# Surrogate-model predictions for known or invented materials (not first-principles results)

Compound; Symmetry; Method; Interband ε2 (1.25 eV)
Mg₂Pt₆CoGe; Pmmm; ML-DFT (r2SCAN); 42
NiRh₂Pt; P4mm; ML-DFT (r2SCAN); 56
Sr₃AuPt₆B₂; R-3m; ML-DFT (r2SCAN); 33
Ba5Ge2Si; I-4m2; ML-DFT (r2SCAN); 13